Surrogate-model predictions (not simulated directly).

* RbNaWO4 [P21/m]: ML-HSE06 estimated minimum direct band gap with spin-orbit coupling 6.38 eV
* Sc2Pt3CuGa4 [P-4m2]: ML-r2SCAN ε2^inter(1 eV) 38.4
* Mn6NbCu2Pb6W5 [P4mm]: ML-r2SCAN ρλ 22.5 ×10⁻¹⁶ Ω m²
* Y2CuZn5 [Cmcm]: ML-r2SCAN ε2^inter(1 eV) 51.7